Estimates, from a fitted model

# ML-estimated direct gap E_g^d [electron-volts]
AlTmPdS₃ = 2.2
Cl₀.₉₅Si₀.₀₅S₁.₉₅ = 2.9
PdK₂N₂ = 1.9
Rb2PdIn2 = 0.9
SnNF = 3.1
SnIn₂CdAs₄ = 0.48
Ni₂Ga₄ZnAl₂Se₁₂ = 1.7
CeCu₃S₃ = 1.3